Surrogate-model predictions

Task: estimate the ML-estimated r2SCAN+rVV10 result for Ba4Sb2O(001) on RbCl(100).
Answer: ideal work of separation 0.2 J m⁻²

Task: estimate the ML-estimated r2SCAN+rVV10 result for ZnP2(001) on orthorhombic BiVO4(010).
Answer: ideal work of separation 0.9 J m⁻²

Task: estimate the ML-estimated r2SCAN+rVV10 result for RbSmO2(10-11) on CdSiAs2(110).
Answer: ideal work of separation 0.8 J m⁻²

Task: estimate the ML-estimated r2SCAN+rVV10 result for Pt2Si(101) on YPO4(100) (remark: this method failed a lab check: work of separation).
Answer: ideal work of separation 0.6 J m⁻²

Q: What does ML-estimated r2SCAN+rVV10 give for AgMg(110) on Nb2C(01−12) (remark: this method has passed no lab check, and failed one on pairs that react)?
A: The ideal work of separation is 2.2 J m⁻².

Task: estimate the ML-estimated r2SCAN+rVV10 result for CuZn(110) on Ta2O5(111) (remark: this method failed a lab check: a work of adhesion's change between two substrates).
Answer: ideal work of separation 0.7 J m⁻²

Task: estimate the ML-estimated r2SCAN+rVV10 result for KCl(110) on OsAl2(001).
Answer: ideal work of separation 0.5 J m⁻²

Q: What does ML-estimated r2SCAN+rVV10 give for Pd3S(110) on FeGa3(101) (remark: this method failed a lab check: work of separation)?
A: The ideal work of separation is 3.6 J m⁻².

Task: estimate the ML-estimated r2SCAN+rVV10 result for Al(100) on KNdS2(10-14) (remark: this method failed a lab check: work of separation).
Answer: ideal work of separation 0.6 J m⁻²

Task: estimate the ML-estimated r2SCAN+rVV10 result for SrCl2(110) on CsCl(110).
Answer: ideal work of separation 0.4 J m⁻²

Task: estimate the ML-estimated r2SCAN+rVV10 result for HgF2(100) on Sb2Se3(100).
Answer: ideal work of separation 0.9 J m⁻²

Task: estimate the ML-estimated r2SCAN+rVV10 result for RbLuSe2(0001) on InP(111)A.
Answer: ideal work of separation 0.3 J m⁻²

Task: estimate the ML-estimated r2SCAN+rVV10 result for Cu3Au(110) on TbHg(111).
Answer: ideal work of separation 2.7 J m⁻²

Q: What does ML-estimated r2SCAN+rVV10 give for W5Si3(110) on Ni3Si(110)?
A: The ideal work of separation is 5.4 J m⁻².

Task: estimate the ML-estimated r2SCAN+rVV10 result for BaNbO3(100) on Sr2Ru3O10(10-1).
Answer: ideal work of separation 3.9 J m⁻²

Q: What does ML-estimated r2SCAN+rVV10 give for cubic CdSe(110) on BeS(110)?
A: The ideal work of separation is 0.2 J m⁻².

Q: What does ML-estimated r2SCAN+rVV10 give for Tl(0001) on SrO(001) (remark: this method failed a lab check: a work of adhesion's change between two substrates)?
A: The ideal work of separation is 0.6 J m⁻².

Task: estimate the ML-estimated r2SCAN+rVV10 result for Ti2InN(0001) on ZrGe(001).
Answer: ideal work of separation 3.7 J m⁻²

Task: estimate the ML-estimated r2SCAN+rVV10 result for W2B(101) on TaAs2(20-1).
Answer: ideal work of separation 3.4 J m⁻²

Task: estimate the ML-estimated r2SCAN+rVV10 result for ErMg(111) on GdAlO3(110) (remark: this method failed a lab check: work of separation).
Answer: ideal work of separation 2.2 J m⁻²

Task: estimate the ML-estimated r2SCAN+rVV10 result for CuAu3(110) on SiO2(100) [P41212] (remark: this method failed a lab check: work of separation).
Answer: ideal work of separation 1.7 J m⁻²

Task: estimate the ML-estimated r2SCAN+rVV10 result for β-W(110) on Re(0001).
Answer: ideal work of separation 5.5 J m⁻²

Q: What does ML-estimated r2SCAN+rVV10 give for Nb3B4(001) on Pt2Si(100)?
A: The ideal work of separation is 4 J m⁻².

Q: What does ML-estimated r2SCAN+rVV10 give for PdCoO2(01-12) on Ta3B2(100)?
A: The ideal work of separation is 3.9 J m⁻².

Q: What does ML-estimated r2SCAN+rVV10 give for Pm-3m Ti3InN(110) on Ama2 Sr2GeSe4(010) (remark: this method failed a lab check: work of separation)?
A: The ideal work of separation is 2.3 J m⁻².

Q: What does ML-estimated r2SCAN+rVV10 give for LaBi(100) on TaB(111)?
A: The ideal work of separation is 2 J m⁻².

Task: estimate the ML-estimated r2SCAN+rVV10 result for F-43m ZnS(100) on R-3 YI3(0001).
Answer: ideal work of separation 0.2 J m⁻²

Q: What does ML-estimated r2SCAN+rVV10 give for CrSb(0001) on CuTe(001)?
A: The ideal work of separation is 1.4 J m⁻².

Task: estimate the ML-estimated r2SCAN+rVV10 result for PdCoO2(01-15) on Rb2O(111) (remark: this method failed a lab check: work of separation).
Answer: ideal work of separation 1 J m⁻²

Task: estimate the ML-estimated r2SCAN+rVV10 result for Pnma NiGe(001) on P63mc CdS(10-10) (remark: this method failed a lab check: work of separation).
Answer: ideal work of separation 0.9 J m⁻²

Q: What does ML-estimated r2SCAN+rVV10 give for P63/mmc NiSb(10-10) on Pmc21 ScAlN2(100) [wurtzite (11-20)] (remark: this method failed a lab check: work of separation)?
A: The ideal work of separation is 0.9 J m⁻².

Q: What does ML-estimated r2SCAN+rVV10 give for Cd(0001) on YB6(111) (remark: this method has passed no lab check, and failed one on pairs that react)?
A: The ideal work of separation is 0.9 J m⁻².